Estimated by a model fitted to DFT

When the Rh2P(100)/SrTiO3(100) interface is calculated with ML-r²SCAN+rVV10 (remark: this method failed a lab check: work of separation), the work of separation is 3.28 J/m². We ran ML-r²SCAN+rVV10 on the Ti3AlC2(0001)/Pt(110) interface and found that its work of separation is 5.83 J/m². When the V6Si5(110)/MnAs(10-10) interface is calculated with ML-r²SCAN+rVV10, the work of separation is 2.43 J/m². We ran ML-r²SCAN+rVV10 on the Os(0001)/HfSe3(001) interface (remark: this method failed a lab check: work of separation) and found that its work of separation is 1.42 J/m².